| crystal | symmetry | system | functional | remark | result |
|---|---|---|---|---|---|
| Ca₂SO₄ | P2/c, no. 13 | - | ML-r2SCAN | - | bulk modulus 74 GPa |
| Y | Im3̄m, no. 229 | yttrium vacancy hopping, path: the easiest | ML-r²SCAN on a learned potential's paths | - | migration barrier 0.4 eV |
| HfMo₂F₈ | C2/c, no. 15 | fluorine vacancy defect (Vac_F), in the growth that favours it most | ML-r²SCAN with HSE06 band edges | further charges may be stable | formation energy with Fermi level in mid gap 1.8 eV |
| diamond(111)/HfNi₂Ga interface | - | - | ML-r²SCAN with HSE06 band edges | this method failed a lab check | electron barrier 4.2 eV |
| Cs₅K₄Cu | I4/mmm, no. 139 | - | ML-r2SCAN | - | shear modulus 3.6 GPa |
| amorphous Zr-Ba-La-Lu-O (cation ratio Zr:Ba:La:Lu = 38:23:23:16) | - | - | ML-r²SCAN+rVV10 | a learned potential made the glass | formation energy -3.6 eV/atom |
| Na₃Al₂Si₂ | Imm2, no. 44 | - | ML-r2SCAN | without LO-TO splitting | top optical phonon 437 cm-1 |
| HoGd3O6 | C2 | - | ML-r2SCAN | - | static permittivity 14 |
| GaAsSb (Sb content 43.75%)/Al₀.₁₈₇₅Ga₀.₈₁₂₅As₀.₈₇₅P₀.₁₂₅ heterostructure on a (001) In₀.₃Ga₀.₇As substrate | - | - | ML-HSE06 with spin–orbit coupling | this method failed a lab check | hole barrier from the first layer into the second 0.5 eV |
| La₂Pd₃Cu₂ | Cmcm, no. 63 | - | ML-r2SCAN | - | energy of formation -0.6 eV/atom |
| Cu alloyed with O (T = 750 K) | - | - | ML-r2SCAN | - | free energy of segregation to grain boundaries -0.8 eV |
| β-Al0.5In0.5GaO3/β-Al1.5Ga0.5O3 on β-Al0.75Ga1.25O3(001) | - | - | an ML model of a dielectric-dependent hybrid with spin–orbit coupling | this method failed a lab check | electron barrier from the first layer into the second 1.4 eV |
| NbTeBr₃ | P2/c, no. 13 | niobium vacancy defect (Vac_Nb) | ML-r²SCAN+rVV10 with HSE06 band edges | further charges may be stable | transition level above valence band (0/-1) 0.6 eV |
| W₃Ni₃Sb₄ | I4̄3d, no. 220 | - | ML-r2SCAN | - | electronic permittivity by r2SCAN 31 |
| Sr₂SnTe₄ | P2₁/c, no. 14 | - | ML-r²SCAN+rVV10 | - | hole mass 0.8 m_e |
| La₁₁Mg₄Al₃Ru₂Rh₃ | Imm2, no. 44 | - | ML-r2SCAN | without LO-TO splitting | top optical phonon 262 cm-1 |
| NbO(AsO₄) | P4/n, no. 85 | titanium replacing niobium (Ti_Nb), in the growth that favours it most | ML-r²SCAN with HSE06 band edges | further charges may be stable | formation energy with Fermi level in mid gap 0.5 eV |
| TiAl₂C₂ | Immm, no. 71 | - | ML-r2SCAN | without LO-TO splitting | top optical phonon 739 cm-1 |
| Ba₃Pb₂(AlO₃)₃Br | P2₁/c, no. 14 | - | ML-r2SCAN | - | electronic permittivity 3.5 |
| Sr-terminated orthorhombic perovskite-structured SrZrO₃(101) covered by Bi(0001) | - | - | ML-r²SCAN+rVV10 with HSE06 band edges | - | electron barrier 2.9 eV |
| FeRh3In4 | P4/mmm | (001) surface | ML-r2SCAN | - | surface energy 1.4 J/m2 |
| amorphous Ge-Ba-Nb-O (cation ratio Ge:Ba:Nb = 67:17:16) | - | - | ML-r²SCAN+rVV10 | a learned potential made the glass | density 4.4 g/cm³ |
| C₃₄H₃₂Cl₄O₈Zn₂ | P1̄, no. 2 | - | ML-r²SCAN+rVV10 | - | hole mass 9 m_e |
| Ba₂AuAt | R3̄m, no. 166 | (101̄4) surface plane | ML-r²SCAN+rVV10 | - | work function 2.4 eV |